Surrogate-model predictions for real and hypothetical materials (not first-principles results).

ML-r2SCAN meta-GGA run on rhombohedral Zr4C2O3 in No. 166 finished: imaginary dielectric function ε_2(633 nm) = 5.4
ML-r2SCAN meta-GGA run on monoclinic Sr3Al2O2 in No. 12 finished: imaginary dielectric function ε_2(633 nm) = 7.9
ML-r2SCAN meta-GGA run on rhombohedral SrCaMg2Ag4 in No. 166 finished: imaginary dielectric function ε_2(633 nm) = 6.2
ML-r2SCAN+rVV10 run on tetragonal Ac2SnTe in No. 123 finished: imaginary dielectric function ε_2(633 nm) = 8.5
ML-r2SCAN meta-GGA run on tetragonal Ti2BIn8 in No. 123 finished: imaginary dielectric function ε_2(633 nm) = 26.9
ML-r2SCAN meta-GGA run on Ba2YGe4 in Immm finished: imaginary dielectric function ε_2(633 nm) = 10.2
ML-r2SCAN meta-GGA run on V4Si2Ni10P in P4/mmm finished: imaginary dielectric function ε_2(633 nm) = 26.2
ML-r2SCAN meta-GGA run on LaPdSi in Pnma finished: imaginary dielectric function ε_2(633 nm) = 15.1
ML-r2SCAN meta-GGA run on tetragonal NiCo7 in No. 123 finished: imaginary dielectric function ε_2(633 nm) = 21.1
ML-r2SCAN meta-GGA run on rhombohedral KSn4Ge6As in No. 166 finished: imaginary dielectric function ε_2(633 nm) = 11.5
ML-r2SCAN meta-GGA run on Ti5Ni4Ru in P4/mmm finished: imaginary dielectric function ε_2(633 nm) = 12.7
ML-r2SCAN+rVV10 run on orthorhombic LaBi2 in No. 64 finished: imaginary dielectric function ε_2(633 nm) = 16.3